About these data: all values are estimated by a machine-learned model of the named method and are neither calculated nor measured. Some random noise has been added.

The table lists the ML-estimated HSE06 neutral binding energy (referenced to the two isolated neutral defects, positive if pairing is favoured) for one Pt atom adsorbed on the sheet taken up by the Se vacancy in monolayer WSe2 as about 3.39 eV.
ML-estimated HSE06 | the Ge-on-Ca substitution in the first coordination shell of a vacancy left by a missing F atom in fluorite CaF2 | binding energy (separated minus paired, all defects neutral) | 0.9 eV
Property: binding energy (energy released when two neutral defects form a neutral pair); system: substitutional Mn on the Mo site next to substitutional Si on the Se site in monolayer MoSe2; ML-estimated HSE06 value: 1.2 eV.
ML-estimated HSE06 | the 1NN complex of one Cl atom adsorbed on the sheet with a vacant Te site in monolayer MoTe2 | neutral binding energy (referenced to the two isolated neutral defects, positive if pairing is favoured) | 3.10 eV
Method: ML-estimated HSE06; property: binding energy (separated minus paired, all defects neutral); structure: interstitial Fe and the Se_As substitutional defect on neighbouring sites in InGaAs2; value: 0.48 eV.
Going by ML-estimated HSE06, the defect binding energy (pair and separate parts all uncharged, positive means bound) for one Ni atom in place of a host Mg atom adjacent to the As-on-O substitution in rock-salt MgO should be 5.2 eV.
Our ML-estimated HSE06 estimate of the pair binding strength (energy by which the neutral pair lies below its separate neutral constituents) for the Ag adatom as a nearest neighbour of a single Cr atom replacing W in monolayer WS2 is 1.80 eV.
Evaluating the pair dissociation energy (energy needed to split the neutral pair into isolated neutral defects) for a single Bi atom replacing B paired with a single Cu atom replacing B at nearest-neighbour distance in BN (P63/mmc) with ML-estimated HSE06 gives about 4.1 eV.
Based on ML-estimated HSE06, the pair binding energy (energy of the isolated neutral defects minus that of the neutral pair) for the nearest-neighbour pair of an extra Pt atom between lattice sites and an interstitial W atom in zinc-blende ZnTe is estimated at about 1.4 eV.
The table lists the ML-estimated HSE06 binding energy (drop in energy from two distant neutral defects to one neutral pair) for the first-neighbour pair formed by a single Y atom replacing B and interstitial Li in cubic BN as 0.4 eV.
The value we adopt for the ML-estimated HSE06 pair binding strength (energy by which the neutral pair lies below its separate neutral constituents) of a defect pair in zinc-blende ZnS with the Ni-on-Zn substitution next to the O_S substitutional defect is 0.5 eV.
The pair binding energy obtained with ML-estimated HSE06 for a single H atom replacing N directly beside Fe at an interstitial site in AlN (P63mc) (remark: all defects neutral) is 3.7 eV.
In this work, the pairing energy (isolated neutral defects minus neutral pair, positive if bound) for the first-neighbour pair formed by a single Nb interstitial and As on the Hf sublattice in HfSiO4 at the ML-estimated HSE06 level is about 4.11 eV.
Entry for monoclinic HfO2 containing an interstitial Ag atom and the Mo_Hf substitutional defect as nearest neighbours (remark: all defects neutral): ML-estimated HSE06 defect-pair binding energy = 3.8 eV.
Estimated pairwise binding energy for In2O3 (Ia-3) with Sb occupying one In site sitting right next to a single C atom replacing O (remark: all defects neutral) (ML-estimated HSE06): 2.0 eV.
